Estimates for ideal, clean interfaces

When Fd-3m LaPt2(110)/F-43m CuCl(110) is calculated with ML-predicted r2SCAN+rVV10 (remark: this method failed a lab check: work of separation), the separation work is 1.92 J m⁻².

We ran ML-predicted r2SCAN+rVV10 on Im-3m Ta(100) on Pm-3m YMg(100) and found that its separation work is 2.58 J m⁻².

We ran ML-predicted r2SCAN+rVV10 on P4/mbm Nb3B2(110)/Cmce Ba5Sb4(201) (remark: this method failed a lab check: work of separation) and found that its separation work is 1.92 J m⁻².

When Pn-3m Ag2O(110)/P21/c As2S3(010) is calculated with ML-predicted r2SCAN+rVV10, the separation work is 0.92 J m⁻².

We ran ML-predicted r2SCAN+rVV10 on Pm-3m Ti3AlN(100)/P-6m2 WN(0001) and found that its separation work is 4.89 J m⁻².

When Pm-3m YAg(110)/Immm K2PtS2(011) is calculated with ML-predicted r2SCAN+rVV10 (remark: this method failed a lab check: work of separation), the separation work is 0.89 J m⁻².

When P41212 Ti5Si4(101)/I4/mmm Sr4As2O(001) is calculated with ML-predicted r2SCAN+rVV10 (remark: this method failed a lab check: work of separation), the separation work is 1.24 J m⁻².

When Pmn21 WTe2(001) on Pm-3m MgAu(110) is calculated with ML-predicted r2SCAN+rVV10, the separation work is 0.66 J m⁻².

We ran ML-predicted r2SCAN+rVV10 on Im-3m Ta(110) on Fm-3m NaF(100) (remark: this method failed a lab check: work of separation) and found that its separation work is 0.48 J m⁻².

We ran ML-predicted r2SCAN+rVV10 on Fm-3m HfC(100) on I41md TaAs(101) and found that its separation work is 2.25 J m⁻².

We ran ML-predicted r2SCAN+rVV10 on I4/mmm In(001)/Pmmn Cu3Sn(100) and found that its separation work is 1.44 J m⁻².

We ran ML-predicted r2SCAN+rVV10 on P4/mmm BaNb7O9(001) on R-3m KYS2(0001) (remark: this method failed a lab check: work of separation) and found that its separation work is 0.33 J m⁻².

We ran ML-predicted r2SCAN+rVV10 on Pm-3m TiRe(110)/P6322 Ni3N(10-11) and found that its separation work is 4.85 J m⁻².

We ran ML-predicted r2SCAN+rVV10 on R-3m Bi2Te3(0001) on P63/mmc Na3P(0001) and found that its separation work is 0.45 J m⁻².

We ran ML-predicted r2SCAN+rVV10 on Aea2 Si2CN4(100)/P2/c MgWO4(010) and found that its separation work is 1.39 J m⁻².

When P63/mmc Er(10-11)/P6/mmm HfB2(0001) is calculated with ML-predicted r2SCAN+rVV10, the separation work is 4.72 J m⁻².

We ran ML-predicted r2SCAN+rVV10 on Im-3m Fe(100)/Cmcm TaB(010) and found that its separation work is 4.93 J m⁻².

We ran ML-predicted r2SCAN+rVV10 on Immm RbO(011)/Fddd Sc2S3(001) and found that its separation work is 0.65 J m⁻².

When P21/m HfSe3(001)/Pnma GdGaO3(001) is calculated with ML-predicted r2SCAN+rVV10, the separation work is 0.68 J m⁻².

When Fm-3m PaAs(100) on Fm-3m Au(100) is calculated with ML-predicted r2SCAN+rVV10, the separation work is 2.33 J m⁻².

We ran ML-predicted r2SCAN+rVV10 on I4/mmm Pt2Si(101) on Cmcm BaZnOS(011) (remark: this method failed a lab check: work of separation) and found that its separation work is 1.18 J m⁻².

We ran ML-predicted r2SCAN+rVV10 on P63/mmc Zn(0001)/P63mc CdSe(10-10) (remark: this method failed a lab check: work of separation) and found that its separation work is 0.62 J m⁻².

When P63/mmc Hf(10-10)/Cmcm ZrGe2(021) is calculated with ML-predicted r2SCAN+rVV10, the separation work is 3.3 J m⁻².

When Cmcm ZrSi2(010)/I4/mmm TiGa3(001) is calculated with ML-predicted r2SCAN+rVV10, the separation work is 4.3 J m⁻².

We ran ML-predicted r2SCAN+rVV10 on F-43m AlAs(110)/Pm-3m RbHgF3(110) and found that its separation work is 2.04 J m⁻².

When I-42d CdGeAs2(110)/Fm-3m SrF2(110) is calculated with ML-predicted r2SCAN+rVV10, the separation work is 0.55 J m⁻².

When R32 Ni3S2(10-11)/Fm-3m MnO(100) is calculated with ML-predicted r2SCAN+rVV10 (remark: this method failed a lab check: work of separation), the separation work is 0.91 J m⁻².

When P-6m2 WC(11-20) on Pnna BiTaO4(010) is calculated with ML-predicted r2SCAN+rVV10 (remark: this method failed a lab check: work of separation), the separation work is 2.34 J m⁻².

When Fm-3m ZrN(100)/F-43m Li2AgSb(110) is calculated with ML-predicted r2SCAN+rVV10 (remark: this method failed a lab check: work of separation), the separation work is 1.22 J m⁻².

We ran ML-predicted r2SCAN+rVV10 on Cmcm HfGe2(010)/P63/mmc Ru(10-11) and found that its separation work is 4.53 J m⁻².

When Pm-3m ScRh3(110)/Fm-3m CaF2(110) is calculated with ML-predicted r2SCAN+rVV10 (remark: this method failed a lab check: work of separation), the separation work is 1.27 J m⁻².

When I4/mmm WSi2(001)/P63/mmc Hf(10-11) is calculated with ML-predicted r2SCAN+rVV10, the separation work is 4.41 J m⁻².